# Learned estimates of DFT results for possibly hypothetical materials

strontium in nickel at 600 K by ML-r2SCAN meta-GGA => Gibbs free energy of grain boundary segregation -2.19 eV
Cmcm YSi(010) on Fm-3m PbS(111) by ML-r2SCAN+rVV10 with HSE06 band edges (remark: this method failed a lab check) => electron injection barrier -0.48 eV
Pm-3m Sr$_{3}$SnO(110) on top of Pm-3m FeNi$_{3}$(100), coincidence cell 3 by ML-r2SCAN+rVV10 (remark: this method failed a lab check) => separation work 1.57 J/m^2
R-3m Bi$_{3}$Se$_{4}$(0001) on top of Im-3m V(110) by ML-r2SCAN+rVV10 (remark: this method failed a lab check) => separation work 3.18 J/m^2